Estimates, from a fitted model

# ML-estimated bandgap [eV]; ML-estimated indentation hardness [GPa]; ML-estimated Debye temperature Θ_D [K]
NbSF9 | 4.99 1.42 190
Sr2Sb2O5.95Se1.05 | 2.79 4.31 300
Cu0.252Li0.168Bi2Se3 | 0.64 1.11 160
Ba2As1.63Bi0.37Se5 | 1.29 1.26 190
Ca(OH)Cl·4H2O | 6.65 0.88 400
Si0.91Ge0.09 | 1.02 9.3 560
Cs2CuCl2.72I1.28 | 2.00 0.82 120
Cu1.001Ga4.386Se8.0962Te0.5168 | 1.66 3.00 240
AgBiSn0.05Pb0.95Se3 | 0.33 0.67 160
Hf0.2Ti0.8Se2 | 0.09 1.52 220
KNdO2 | 5.07 3.78 370
Cd0.6Be0.4CuP | 1.03 3.92 300
LiSbN2 | 2.58 6.9 480
BiV2TbS8 (I41/amd, no. 141) | 1.05 2.46 240
Mn3Ni7Te3Pd2O11 | 0.80 4.71 310
Nd1.5Y0.5Hf2O7 | 5.07 12.6 460